Estimates, from a fitted model

For each compound: ML-estimated band gap [eV]; ML-estimated average volume per atom [Å³]; ML-estimated thermal conductivity λ [W/(m K)]; ML-estimated enthalpy of formation [eV per atom]
BiCuOS₀.₄Te₀.₆: 0.60, 18.15, 0.76, -0.69
Pb1.75Ge0.75Cu0.5Si0.25S4: 1.66, 23.4, 0.56, -0.53
C8S8O5: 3.63, 17.87, 3.29, -0.23
R3̄ Ce₀.₀₁Bi₀.₉₉SbTe₃: 0.16, 32.8, 1.03, -0.14
Ba2InSbO6: 3.08, 14.06, 5.9, -2.51
Sn₀.₈₈Cu₀.₁₂O₂: 3.28, 11.66, 15.4, -1.82
K₂Zn₀.₂Pd₀.₈Se₁₀: 1.54, 28.2, 0.77, -0.44
KCd4Al5S12: 3.26, 23.3, 1.42, -1.18
SrZn₂N₂O₈: 4.19, 13.42, 1.16, -1.34
P1̄ Dy₂Mg(SO₄)₂(TeO₃)₂: 4.63, 13.52, 1.43, -2.25
RbSb₂Se₅Yb: 0.75, 29.3, 0.62, -0.91
Hf₀.₇Ga₀.₃O₂: 5.30, 11.15, 5.3, -3.39
Pnma Ca2SiSe4: 2.83, 27.6, 1.76, -1.56
As₂Pd₃S₈: 1.85, 22.2, 3.81, -0.27
Cr0.01Zn0.99Sb0.01Te0.99: 2.08, 28.2, 8.5, -0.58
CeTmTe3: 0.65, 31.9, 0.80, -1.61
Ba₈Zr₆Pt₃O₂₆: 2.72, 14.18, 3.47, -3.06
Ba₀.₅₂Sr₁.₄₈ZnWO₆: 3.62, 12.83, 2.19, -2.72
Cu₀.₁₅Bi₁.₉₇Sc₀.₀₃Se₃: 0.63, 28.1, 0.63, -0.34
Cs3SbTe3: 1.77, 47.7, 0.489, -0.95
Tl₀.₈Ga₀.₈Ge₀.₂Se₂: 1.97, 27.5, 0.469, -0.60
Mn₆O₈Zr: 3.65, 11.79, 3.19, -2.34
CuHgAsS₃: 1.54, 21.0, 0.69, -0.24
Tl3SbO7: 2.20, 13.18, 2.46, -1.08
Zn2.94Cd0.06Sb2: 0.54, 23.9, 1.69, -0.12
Ca₂In₂O₅: 3.61, 14.10, 4.42, -2.49
Sc4V2Cu2O13: 2.43, 12.28, 3.29, -2.84
Rb₂Pt₃Se₄: 1.60, 27.2, 1.44, -0.72
Ama2 MgZnSiSe4: 2.97, 24.0, 1.42, -0.93
CoHg₃IrS₄: 1.08, 20.2, 1.11, -0.35
K₂Ta₄O₁₁: 3.94, 13.97, 2.71, -2.98
K₄HgAs₀.₂P₁.₈: 1.40, 36.1, 1.25, -0.49